Output of a DFT surrogate for known or invented materials (not calculations)

1. Ni2BiGe2 [I-4m2, no. 119]: ML-DFT-PBEsol room-temperature resistivity 20.1 μΩ cm
2. a-SiO2/a-HfO2 heterostructure with a ternary oxide interlayer of 50 cation% Be and 50 cation% Tm: ML-DFT-r2SCAN (remark: a learned potential made the glass; this method failed a lab check; the HfO2 is largely crystalline) threshold-voltage change (ΔV_TH) -0.133 V
3. InLa2N3 [C2/c, no. 15], F on the N site: an ML model of the study of a defect (r2SCAN, against HSE06's band edges) (remark: further charges may be stable) formation energy of the defect with the Fermi level at mid-gap, under growth conditions that favour it 0.57 eV
4. film of Ta(111) on YSF(10-10): ML-r2SCAN+rVV10 (remark: this method failed a lab check) work of separation 1.26 J/m^2